ML-r²SCAN gives Ag2 Mn1 S1 Te3 Zr1 (P1) a predicted E_g (with SOC) of 0.91 eV.